film of Pd(111) on Ta2O5(100) by ML-r2SCAN+rVV10 with HSE06 band edges -> n-type Schottky barrier 1.12 eV